# Output of a DFT surrogate for known or invented materials (not first-principles results)

Q: What does ML-r²SCAN give for AlN (10-10) contacted by HfH2?
A: The interface energy E_int is 2.11 J/m^2.

Task: estimate the ML-r²SCAN result for Tm on AlGaN2(000-1).
Answer: interface energy E_int -2.28 J/m^2

Task: estimate the ML-r²SCAN result for c-BN (001) contacted by ScNi2.
Answer: interface energy E_int 2.91 J/m^2

Task: estimate the ML-r²SCAN result for 6H-SiC (000-1) contacted by AuGa.
Answer: interface energy E_int 1.56 J/m^2

Task: estimate the ML-r²SCAN result for Ge (110) contacted by MgY.
Answer: interface energy E_int -1.83 J/m^2

Task: estimate the ML-r²SCAN result for TaRu on GaAs(001).
Answer: interface energy E_int 0.74 J/m^2

Task: estimate the ML-r²SCAN result for TiZn3 on AlP(001).
Answer: interface energy E_int 0.63 J/m^2

Q: What does ML-r²SCAN give for 3C-SiC (001) contacted by ErZn12?
A: The interface energy E_int is 1.96 J/m^2.

Q: What does ML-r²SCAN give for Pt3Sn on BP(001)?
A: The interface energy E_int is 0.49 J/m^2.

Q: What does ML-r²SCAN give for WN on Ge(001)?
A: The interface energy E_int is -0.74 J/m^2.

Task: estimate the ML-r²SCAN result for Hf2Si on diamond(111).
Answer: interface energy E_int 3.12 J/m^2

Q: What does ML-r²SCAN give for Ni5Ga3 on Ge(110)?
A: The interface energy E_int is 0.79 J/m^2.